ML estimates for known or invented materials:

With ML-r2SCAN+rVV10, we obtain for Ba4As2O (001) grown on Cu (100), fit 4 (remark: this method failed a lab check) a work of separation of 1.28 J m-2.
With ML-r2SCAN+rVV10, we obtain for Au (110) grown on TaP (001) (remark: this method failed a lab check) a work of separation of 4.02 J m-2.
With ML-r2SCAN+rVV10, we obtain for MgB2 (10-11) grown on HfGeO4 (112), fit 2 (remark: this method failed a lab check) a work of separation of 2.69 J m-2.
With ML-r2SCAN+rVV10, we obtain for R3m InSe(0001) on P-3m1 SnSe2(0001) (remark: this method failed a lab check) a work of separation of 0.23 J m-2.
Calculations on Ia-3 Dy2O3(110) on Pm-3m SrZrO3(100) with ML-r2SCAN+rVV10 (remark: this method failed a lab check) yield a work of separation of 2.26 J m-2.
Calculations on LaRu2 (110) grown on rhombohedral Al2O3 (0001) with ML-r2SCAN+rVV10 (remark: this method failed a lab check) yield a work of separation of 2.28 J m-2.
With ML-r2SCAN+rVV10, we obtain for NbAs (001) grown on B (01-12) (remark: this method failed a lab check) a work of separation of 4.28 J m-2.
Calculations on Pb (111) grown on Rb2SnCl6 (111) with ML-r2SCAN+rVV10 (remark: this method failed a lab check) yield a work of separation of 0.32 J m-2.
Calculations on TiTc (100) grown on BSn (10-11) [P6_3/mmc] with ML-r2SCAN+rVV10 (remark: this method failed a lab check) yield a work of separation of 4.11 J m-2.
With ML-r2SCAN+rVV10, we obtain for Pnma SrCaGe(100) on Pm-3m TiRu(110), fit 4 (remark: this method failed a lab check) a work of separation of 1.74 J m-2.
Calculations on SrH2 (100) grown on MnPt (001) with ML-r2SCAN+rVV10 (remark: this method failed a lab check) yield a work of separation of 2.24 J m-2.
Calculations on rhombohedral Al2O3 (0001) grown on Ba2ZnN2 (001) with ML-r2SCAN+rVV10 (remark: this method failed a lab check) yield a work of separation of 2.15 J m-2.